In place of calculations or measurements, all entries below give a machine-learned model's estimate of what the named method would yield. Some random noise has been added.

Modelling the complex formed by Bi replacing O and Fe replacing Ge in α-quartz GeO2 with ML-hybrid DFT (HSE06), one finds that the pair binding energy (neutral defects, positive if bound) is 2.3 eV.
The entry for a vacancy of Al next to Mn on Al's site in zinc-blende AlAs (F-43m) records the ML-hybrid DFT (HSE06) binding energy (positive if they attract) (between neutral defects) as about 0.8 eV.
The ML-hybrid DFT (HSE06) defect-pair binding energy for a defect pair in MoS2 monolayer with an added Ta atom on top of the layer next to H on the S sublattice (remark: all defects neutral) is about 1.5 eV.
The table lists the ML-hybrid DFT (HSE06) binding energy (positive if they attract) (between neutral defects) for B on Al's site next to Br on O's site in α-Al2O3 (R-3c) as 2.2 eV.
The ML-hybrid DFT (HSE06) functional places the binding energy (positive if they attract) (between neutral defects) for F on O's site next to interstitial Nb in monoclinic ZrO2 (P21/c) at 0.0 eV.
This section concerns P_O–Cl_i in A-lanthanum oxide, whose E_bind for neutral pair from neutral constituents (positive if bound) in ML-hybrid DFT (HSE06) is -0.08 eV.
